Estimated by a model fitted to DFT

- monoclinic HfO<sub>2</sub>, pair made of a Cu substitutional on Hf and vanadium in an interstitial position: ML-estimated DFT-HSE06 pair binding energy (> 0 is attractive) for neutral pair from neutral constituents 7.51 eV
- 4H-SiC, nearest-neighbor pair of a titanium atom occupying a silicon site and a Ti_Si substitution: surrogate HSE06 Fermi-level-dependent binding energy at the valence band's top 0.11 eV